Estimates, from a fitted model

# ML-estimated formation enthalpy [eV per atom]; ML-estimated bulk modulus [GPa]
SrAl2As2O7, -2.60, 57
Sn$_4$Nb$_5$ (P6$_3$/mcm), -0.26, 140
CoSb$_{0.03}$As$_{2.89}$, -0.25, 130
AlRbH$_4$ (Pnma), -0.28, 10
BiHf, -0.44, 90
Sc$_5$As$_3$, -1.27, 90
TiNi$_2$O$_4$, -2.13, 180
RbBrK$_2$F$_2$, -2.62, 25